# Learned estimates of DFT results for known or invented materials

Ge5Se6S4O30 (P-1)
functional: ML-r2SCAN
static dielectric constant κ: 7.7

Si0.75Ge0.25/GaP0.6875Sb0.3125 heterostructure, (001) orientation, at the in-plane lattice constant of GaAs
functional: ML-HSE06 + SOC
remark: this method failed a lab check
Ec(second layer) - Ec(first layer): 0.70 eV

Rh, dilute Pt dopant
functional: ML-r2SCAN
enthalpy of solution from the pure element: -0.08 eV

La4Cd3CuCa2 (Pm)
functional: ML-r2SCAN
bulk modulus B: 36.0 GPa